# A fitted model's guesses for real and hypothetical materials

Na2Mg3H3I2F3 in P21/c, no. 14 by ML-r²SCAN+rVV10 shifted to the HSE06 gap → photon energy hν at the 1 per micron onset of direct absorption 5.19 eV
Pb2YTaO6 in I4/m by ML-r²SCAN shifted to the HSE06 gap → photon energy hν at the 1 per micron onset of direct absorption 3.80 eV
Cs2La2UTe6 in C2/m by ML-r²SCAN+rVV10 shifted to the HSE06 gap → photon energy hν at the 1 per micron onset of direct absorption 2.35 eV
CsCaTa6Hg3Cl24 in P3m1 by ML-r²SCAN shifted to the HSE06 gap → photon energy hν at the 1 per micron onset of direct absorption 0.85 eV